Estimates for ideal, clean interfaces

* cubic NaF(100) grown on trigonal SrMg2As2(0001): estimated r²SCAN+rVV10 W_sep 0.6 J m⁻²
* P63/mmc SrCuAs(10-10) on Pm-3m RbCaF3(100): estimated r²SCAN+rVV10 W_sep 0.6 J m⁻²
* P-31m Ta2N(10-10) on Cmcm NiB(110): estimated r²SCAN+rVV10 W_sep 3.7 J m⁻²
* tetragonal TaAs(001) grown on cubic BeTe(100): estimated r²SCAN+rVV10 (remark: this method failed a lab check: work of separation) W_sep 0.8 J m⁻²
* cubic ScS(100) grown on cubic LaRu2(100): estimated r²SCAN+rVV10 W_sep 2 J m⁻²
* cubic Pt(110) grown on orthorhombic P2O5(100): estimated r²SCAN+rVV10 (remark: this method failed a lab check: work of separation) W_sep 0.4 J m⁻²
* MgB-terminated MgB2(10−14) with a Ca(001) overlayer: estimated r²SCAN+rVV10 (remark: this method has passed no lab check, and failed one on pairs that react) W_sep 1.9 J m⁻²
* cubic TiTc(100) grown on tetragonal Mn3Ga(001): estimated r²SCAN+rVV10 W_sep 4.4 J m⁻²
* hexagonal PtSb(10-10) grown on tetragonal BaO2(001): estimated r²SCAN+rVV10 (remark: this method failed a lab check: work of separation) W_sep 0.4 J m⁻²
* P-6m2 WC(11-20) on P63/mmc Hf(10-11): estimated r²SCAN+rVV10 W_sep 5 J m⁻²
* Pm-3m YbPd(110) on P42/m PdS(110): estimated r²SCAN+rVV10 (remark: this method failed a lab check: work of separation) W_sep 2.9 J m⁻²
* Pm-3m ThTe(100) on F-43m GaAs(100): estimated r²SCAN+rVV10 (remark: this method failed a lab check: work of separation) W_sep 3 J m⁻²
* MgWO4(−111) with a Ti(0001) overlayer: estimated r²SCAN+rVV10 (remark: this method failed a lab check: a work of adhesion's change between two substrates) W_sep 3.5 J m⁻²
* cubic Ir(111) grown on hexagonal BeO(0001)A: estimated r²SCAN+rVV10 (remark: this method failed a lab check: work of separation) W_sep 1.9 J m⁻²
* P213 OsSi(110) on R-3c AlF3(10-14): estimated r²SCAN+rVV10 W_sep 0.6 J m⁻²
* cubic Sc3InN(110) grown on tetragonal AcOBr(001): estimated r²SCAN+rVV10 (remark: this method failed a lab check: work of separation) W_sep 0.5 J m⁻²
* NiSi(111) with a Ni(111) overlayer: estimated r²SCAN+rVV10 (remark: this method has passed no lab check, and failed one on pairs that react) W_sep 4.1 J m⁻²
* monoclinic NbTe2(20-1) grown on hexagonal Nb2GaC(0001): estimated r²SCAN+rVV10 W_sep 2.2 J m⁻²
* WSi2(101) with a CuPd(110) overlayer: estimated r²SCAN+rVV10 (remark: this method has passed no lab check, and failed one on pairs that react) W_sep 3.9 J m⁻²
* monoclinic Ni3Sn4(20-1) grown on monoclinic Zn2V2O7(110): estimated r²SCAN+rVV10 (remark: this method failed a lab check: work of separation) W_sep 0.8 J m⁻²
* cubic NbFeSb(110) grown on tetragonal LuPO4(100): estimated r²SCAN+rVV10 W_sep 1.2 J m⁻²
* Fd-3m HfW2(111) on P63/mmc Ti2GaN(0001): estimated r²SCAN+rVV10 W_sep 6.1 J m⁻²
* hexagonal Ti(0001) grown on cubic LaMg2(111): estimated r²SCAN+rVV10 W_sep 2.6 J m⁻²
* cubic TaC(100) grown on cubic MgAu(100): estimated r²SCAN+rVV10 W_sep 2.8 J m⁻²